compound; theory; remark; Schottky barrier Φn [eV]
Ta2Se–monolayer phosphorene interface; ML-r2SCAN+rVV10 with HSE06 band edges; this method failed a lab check; 0.31
monolayer Sb2Te3 on Td-MoTe2; ML-r2SCAN+rVV10 with HSE06 band edges; this method failed a lab check; 0.32
Ni(111)–monolayer WS2 interface; ML-r2SCAN+rVV10 with HSE06 band edges; this method failed a lab check; 0.82
Ti3C2Cl2–monolayer BiOI interface; ML-r2SCAN+rVV10 with HSE06 band edges; this method failed a lab check; -0.11
Ru(0001)–monolayer GaS interface; ML-r2SCAN+rVV10 with HSE06 band edges; this method failed a lab check; 0.82
Ru(10-11)–monolayer phosphorene interface; ML-r2SCAN+rVV10 with HSE06 band edges; this method failed a lab check; 0.55
Nb2CS2–monolayer PbI2 interface; ML-r2SCAN+rVV10 with HSE06 band edges; this method failed a lab check; 1.57
Zn(0001)–monolayer ZrS3 interface; ML-r2SCAN+rVV10 with HSE06 band edges; this method failed a lab check; 0.09
Pd(110)–monolayer MoS2 interface; ML-r2SCAN+rVV10 with HSE06 band edges; this method failed a lab check; 0.91
ZrN(100)–monolayer SnS2 interface; ML-r2SCAN+rVV10 with HSE06 band edges; this method failed a lab check; 0.18
Zn(0001)–monolayer WSSe (S side down) interface; ML-r2SCAN+rVV10 with HSE06 band edges; this method failed a lab check; 0.37
In(101)–monolayer ZrNCl interface; ML-r2SCAN+rVV10 with HSE06 band edges; this method failed a lab check; 0.16
monolayer GeS on Pt(100); ML-r2SCAN+rVV10 with HSE06 band edges; this method failed a lab check; 0.97
NiTe2–monolayer MoS2 interface; ML-r2SCAN+rVV10 with HSE06 band edges; this method failed a lab check; 0.54
AuIn2(111)–monolayer ZrS3 interface; ML-r2SCAN+rVV10 with HSE06 band edges; this method failed a lab check; 0.10
monolayer Sb2Te3 on NbC(100); ML-r2SCAN+rVV10 with HSE06 band edges; this method failed a lab check; -0.37
monolayer MoSSe (Se side down) on Pb(111); ML-r2SCAN+rVV10 with HSE06 band edges; this method failed a lab check; 0.60
Pt3Sn(111)–monolayer PtTe2 interface; ML-r2SCAN+rVV10 with HSE06 band edges; this method failed a lab check; 0.86
Hf(0001)–monolayer PtS2 interface; ML-r2SCAN+rVV10 with HSE06 band edges; this method failed a lab check; 1.85
HfTe2–monolayer WSSe (Se side down) interface; ML-r2SCAN+rVV10 with HSE06 band edges; this method failed a lab check; 1.53
VTe2–monolayer ZrS3 interface; ML-r2SCAN+rVV10 with HSE06 band edges; this method failed a lab check; 0.27
Ir(110)–monolayer HfSe2 interface; ML-r2SCAN+rVV10 with HSE06 band edges; this method failed a lab check; 0.42
Cd(10-10)–monolayer MoS2 interface; ML-r2SCAN+rVV10 with HSE06 band edges; this method failed a lab check; 0.35
ZrSiS–monolayer BiOI interface; ML-r2SCAN+rVV10 with HSE06 band edges; this method failed a lab check; 0.03